The following values are all machine-learning estimates of the named functional's results, rather than calculations or measurements. Some random noise has been added.

The segregation energy obtained with estimated r2SCAN for the Te_Si substitutional defect where HfMo2 meets Si(001) (remark: an idealized interface) is about -2.7 eV.
Result for a single Al interstitial where Ni3Ge (Cu3Au type) meets Ge(110) (remark: an idealized interface), estimated r2SCAN level, interfacial segregation energy (energy at the preferred interface site, taking the semiconductor interior as zero): -3.5 eV.
System: a substitutional S atom at the buried interface of GdSi2 (ThSi2 type)-covered Ge(111) (remark: an idealized interface); functional: estimated r2SCAN; bulk-to-interface segregation energy: -2.4 eV.
According to estimated r2SCAN, the interfacial dopant segregation energy for Al on the Ge sublattice located at the Ge(110)/In boundary (remark: an idealized interface) equals -0.24 eV.
For one As atom in place of a host Si atom where Ru meets Si(110) (remark: an idealized interface), estimated r2SCAN gives the segregation energy (dopant energy at the best interface site minus that inside the semiconductor) as -0.91 eV.
Using estimated r2SCAN, we find that the segregation energy for C occupying one Si site at the AuGa (relaxed from COD 9008926)/SiGe(110) interface (remark: an idealized interface) is about -0.7 eV.
In estimated r2SCAN, the bulk-to-interface segregation energy associated with the Bi_Ge substitutional defect where WSi2 (MoSi2 type) meets Ge(110) (remark: an idealized interface) is -1.1 eV.
Applied to interstitial Cr at the interface between RhGe and SiGe(110) (remark: an idealized interface), estimated r2SCAN gives the dopant segregation energy (positive if the dopant prefers the semiconductor interior to every interface site) as -1.9 eV.
Applied to the LaGe (relaxed from COD 7222537)/Si(111) heterointerface hosting the N-on-Si substitution (remark: an idealized interface), estimated r2SCAN gives the interface segregation energy (referenced to the dopant inside the semiconductor, negative if the best interface site attracts it) as -3.5 eV.
System: an interstitial Ni atom sitting between the Cr3Ge film and the SiGe(001) surface (remark: an idealized interface); functional: estimated r2SCAN; dopant segregation energy: -1.9 eV.
Applied to interstitial W at an interface site in the amorphous HfSiO4/Si(001) stack (remark: an idealized interface; a learned potential made the glass), estimated r2SCAN gives the segregation energy (dopant energy at the best interface site minus that inside the semiconductor) as 0.6 eV.
